Neural-network predictions for materials that may not exist (not first-principles results).

| Crystal | Symmetry | System | Theory | Result |
|---|---|---|---|---|
| La2Pt9Rh16 | Immm | - | ML-r²SCAN | imaginary dielectric function ε_2 (interband only) at 2 eV 25.5 |
| rhombohedral Ti₃Au₃C₂ | No. 166 | - | ML-r²SCAN | DOS(E_F) 0.394 per eV per atom |
| monoclinic BaLa₅S₆ | No. 12 | - | ML-r2SCAN+rVV10 | unscreened intraband plasma energy 4.53 eV |
| monoclinic FrBaEu₃TeF₁₆ | No. 5 | at T = 300 K | ML-r²SCAN | median group velocity v_g of the heat carriers 1.78 km/s |
| triclinic TaS₃ | No. 2 | neutral S vacancy (V_S), S-rich conditions | ML-r2SCAN+rVV10 | formation energy without structural relaxation 1.28 eV |
| monoclinic SeF₂ | No. 5 | - | ML-r2SCAN+rVV10 | estimated slope of E_g versus the natural logarithm of volume 0.82 eV |
| cubic RhIrP | No. 216 | - | ML-r²SCAN | imaginary dielectric function ε_2 (interband only) at 1.25 eV 9.3 |
| Y2AgLa2 | C2/m | - | ML-r²SCAN | hyperbolic window width 0.000 eV |
| trigonal SrGeV₂O₈ | No. 147 | - | ML-r²SCAN | zero-point energy 75 meV atom⁻¹ |
| cubic FeCo₆Sn₁₄ | No. 229 | - | ML-r²SCAN | μ_0M_s 0.006 T |
| hexagonal ordered ScSb₀.₅P₀.₅ | No. 194 | - | ML-r²SCAN | imaginary dielectric function ε_2 (interband only) at 1.5 eV 13.2 |
| CaKO2 | C2/m | - | ML-r2SCAN shifted to the HSE06 gap | η_max of an ideal 0.5 μm thick solar cell (direct transitions only) 0.0 % |